Neural-network predictions for real and hypothetical materials (not calculations).

Crystal & Symmetry & System & Theory & Remark & Result \\
\hline
TiRh2Cu & P42/mmc & - & ML-r2SCAN & - & predicted band gap 0.00 eV \\
Si25.2B5.2La4.5O65 glass & - & - & ML-r2SCAN & a learned potential made the glass & static dielectric constant 5.78 \\
KAl3BrO8 & P213 & - & ML-HSE06 & - & electronic permittivity 2.80 \\
SrTiO3/Ca0.5Pb0.5Sn0.5Ti0.5O3, (001) orientation, at the in-plane lattice constant of SrTiO3 & - & - & an ML model of a dielectric-dependent hybrid + SOC & this method failed a lab check & electron barrier from the first layer into the second 0.90 eV \\
AlAs0.375Sb0.625/In0.5625Al0.4375As0.875Sb0.125 on GaSb(001) & - & - & ML-HSE06 + SOC & this method failed a lab check & hole barrier from the first layer into the second 0.07 eV \\
ZnO(10-10) contacted by Mo2C & - & - & ML-r2SCAN & - & interface energy 1.68 J/m² \\
ScHf4S8 & R-3m, rhombohedral & - & ML-HSE06 & - & predicted band gap 0.00 eV \\
Hf4ZrTi6P5N3 & I4/m, tetragonal & - & ML-r2SCAN & - & phonon-limited resistivity at 300 K 59 μΩ cm \\
CdAs & Pbca & (100) surface & ML-r2SCAN & - & ionization energy 4.91 eV \\
MgTiO3 & R3c, rhombohedral & substitutional vanadium impurity at the Mg site & ML-r2SCAN with HSE06 band edges & further charges may be stable & transition level above valence band (+1/0) 3.94 eV \\
Al5Ti3N8(10-14) slab & R-3m, rhombohedral & - & ML-r2SCAN & - & work function 2.57 eV \\
Na3AlAs2(010) slab & Ibam, orthorhombic & from the bulk band edges & ML-HSE06 & - & ionization energy 3.11 eV \\
Sm7LuO12 & I212121, orthorhombic & - & ML-r2SCAN & without LO-TO splitting & highest zone-center phonon frequency 574 cm-1 \\
Pd3Zn23(11-20) slab & P-6, hexagonal & - & ML-r2SCAN+rVV10 & - & surface energy 1.26 J/m2 \\
Ba0.5Pb0.5TiO3/YInO3, (001) orientation, at the in-plane lattice constant of YInO3 & - & - & an ML model of a dielectric-dependent hybrid + SOC & this method failed a lab check & electron barrier from the first layer into the second 1.53 eV \\
AlAsSb (81.25% Sb)/In0.25Al0.125Ga0.625As0.5P0.5, (001) orientation, at the in-plane lattice constant of InP0.625Sb0.375 & - & - & ML-HSE06 + SOC & this method failed a lab check & hole barrier from the first layer into the second -0.03 eV \\
CaSnO3/Sr0.5Pb0.5ZrO3, (001) orientation, at the in-plane lattice constant of SrTiO3 & - & - & an ML model of a dielectric-dependent hybrid + SOC & this method failed a lab check & hole barrier from the first layer into the second -1.79 eV \\
NaLaRh2Sr6 & Pmn21 & - & ML-r2SCAN & - & shear modulus 9.2 GPa \\
La5Co2Cu5 & C2/m, monoclinic & - & ML-r2SCAN & - & plasma frequency 2.13 eV \\
Al4SeS3 & P63/mmc, hexagonal & v(Al) defect & ML-HSE06 & further charges may be stable & transition level above valence band (+1/0) 0.21 eV \\
Bi2Mo2O9 & Pbcn & F on O's site, in the growth that favours it most & ML-r2SCAN with HSE06 band edges & further charges may be stable & formation energy with Fermi level in mid gap -0.55 eV \\
indium-selenium glass (24 at.% In and 76 at.% Se) & - & - & ML-r2SCAN+rVV10 & a learned potential made the glass & Young's modulus 23.3 GPa \\
Mn7CoCu2Ni2C4 & P-3m1, trigonal & - & ML-r2SCAN & - & predicted band gap 0.00 eV \\
BaSr2Ca2Ge2N6 & C2/m & (11-1) surface & ML-r2SCAN & - & surface energy 0.85 J/m2 \\